Learned estimates of DFT results for possibly hypothetical materials (not first-principles results).

With ML-DFT (r2SCAN), we obtain for MgOsAu<sub>4</sub>Zn<sub>2</sub> (P-4) an enthalpy of formation of -0.1 eV per atom.
With ML-r²SCAN+rVV10 with HSE06 band edges, we obtain for an Au(001)/fluorite-structured SrF<sub>2</sub>(111) stack a Φ<sub>Bn</sub> of 4.4 eV.
Calculations on a neutral Se vacancy in Sr4BiPSe4 (P42/m) (Se-rich) with ML-r²SCAN+rVV10 yield a defect formation energy of 3.6 eV.
Calculations on YMnNiGe<sub>2</sub> (P4/nmm) with ML-DFT (r2SCAN) yield a shear modulus of 62 GPa.
Calculations on the (01-15) surface of Rb2Ti3Ag2Te7 (R-3m) with ML-r²SCAN+rVV10 yield an E<sub>surf</sub> of 0.4 J/m^2.
Calculations on Mn<sub>2</sub>VWO<sub>6</sub> (P1) with ML-r²SCAN+U+rVV10 yield a hole eff. mass of 5 m₀.
Calculations on Co13Pt3 (P-6m2) with ML-DFT (r2SCAN) yield an enthalpy of formation of 0.0 eV per atom.
With ML-HSE06 + spin-orbit coupling, we obtain for the interface of In<sub>0.75</sub>Ga<sub>0.25</sub>As<sub>0.625</sub>P<sub>0.375</sub> with Ge grown on InP(110) (remark: this method failed a lab check) a conduction band offset (second layer relative to the first layer) of -0.1 eV.